## K6La2InGa3S12 (P21212)
ML-r2SCAN meta-GGA results
effective mass of holes: 3.18 m₀

## monoclinic AlMn2N6YZr2 (P21/m, monoclinic)
ML-r2SCAN meta-GGA results
effective mass of holes: 1.78 m₀

## rhombohedral GeO6SrZr2 (R3, rhombohedral)
ML-r²SCAN+U results
effective mass of holes: 2.52 m₀

## monoclinic barium beryllium manganese fluoride (BaBe2MnF8) (C2/m, monoclinic)
ML-r²SCAN+U results
effective mass of holes: 25.3 m₀

## CsK7S16 (P1)
ML-r2SCAN meta-GGA results
effective mass of holes: 7.8 m₀

## orthorhombic AgHSe (Ama2, orthorhombic)
ML-r2SCAN meta-GGA results
effective mass of holes: 0.51 m₀

## monoclinic cesium indium sulfide (CsIn5S8) (C2/m, monoclinic)
ML-r2SCAN meta-GGA results
effective mass of holes: 1.44 m₀

## tetragonal cesium gold selenide (CsAuSe2) (P4/mbm, tetragonal)
ML-r²SCAN+rVV10 results
effective mass of holes: 1.17 m₀

## orthorhombic lead cadmium gallium sulfide (Pb5CdGa6S15) (Ama2, orthorhombic)
ML-r2SCAN meta-GGA results
effective mass of holes: 2.66 m₀

## triclinic C7H10NO5P (P1, triclinic)
ML-r2SCAN meta-GGA results
effective mass of holes: 8.8 m₀

## K(CH3)2CH2 (C2221)
ML-r²SCAN+rVV10 results
effective mass of holes: 6.0 m₀

## tetragonal O25SbTa9 (I-4, tetragonal)
ML-r2SCAN meta-GGA results
effective mass of holes: 7.0 m₀

## RbTh2P3 (P-3m1)
ML-r²SCAN+rVV10 results
effective mass of holes: 1.25 m₀

## monoclinic C17H10Cl4Pt5 (C2/c, monoclinic)
ML-r²SCAN+rVV10 results
effective mass of holes: 4.1 m₀

## triclinic Al4Mg2O18Si5 (P1, triclinic)
ML-r2SCAN meta-GGA results
effective mass of holes: 11.4 m₀

## orthorhombic GaMg6SbTe7Zn (Pma2, orthorhombic), carriers: holes
ML-HSE06 with spin-orbit coupling where it matters, averaged at 300 K, over all directions results
⟨m_h*⟩ (HSE06): 0.53 m₀

## SbBrF2 (P21)
ML-r2SCAN meta-GGA results
effective mass of holes: 2.78 m₀

## tetragonal strontium calcium palladium oxide (Sr3Ca2Pd5O10) (P42/mmc, tetragonal)
ML-r2SCAN meta-GGA results
effective mass of holes: 2.20 m₀

## HfO2(H2MgO2)2·H2O (P21/c)
ML-r²SCAN+rVV10 results
effective mass of holes: 6.2 m₀

## triclinic KZr(HSO4)(SO4)·2H2O (P1, triclinic)
ML-r2SCAN meta-GGA results
effective mass of holes: 11.4 m₀

## CeSe2Br2 (C2/m)
ML-r²SCAN+rVV10 results
effective mass of holes: 4.7 m₀

## cubic rubidium bismuth fluoride (Rb3BiF6) (Fm-3m, cubic)
ML-r2SCAN meta-GGA results
effective mass of holes: 3.8 m₀

## CuHg2GaS4 (I-4)
ML-r2SCAN meta-GGA results
effective mass of holes: 0.92 m₀

## C4H2ClN3O2 (Pna21)
ML-r²SCAN+rVV10 results
effective mass of holes: 6.9 m₀

## rhombohedral cesium silver gadolinium bromide (Cs2AgGdBr6) (R3c, rhombohedral)
ML-r²SCAN+rVV10 results
effective mass of holes: 1.32 m₀

## triclinic C10H14MnN4O8 (P-1, triclinic)
ML-r²SCAN+rVV10 results
effective mass of holes: 20.7 m₀

## Bi3(TeO6)(AlO3) (P63)
ML-r2SCAN meta-GGA results
effective mass of holes: 1.89 m₀

## monoclinic copper nickel oxide (Cu2NiO4) (C2/c, monoclinic)
ML-r²SCAN+U+rVV10 results
effective mass of holes: 4.1 m₀

## orthorhombic O4PPr7Se8 (Pbam, orthorhombic)
ML-r2SCAN meta-GGA results
effective mass of holes: 2.21 m₀

## orthorhombic lutetium tungstate
ML-r2SCAN meta-GGA results
effective mass of holes: 9.9 m₀

## rhombohedral Gd2(C3H2O6)3·6H2O (R32, rhombohedral)
ML-r²SCAN+rVV10 results
effective mass of holes: 5.3 m₀

## trigonal magnesium aluminum telluride (MgAl2Te4) (P-3m1, trigonal)
ML-r2SCAN meta-GGA results
effective mass of holes: 1.33 m₀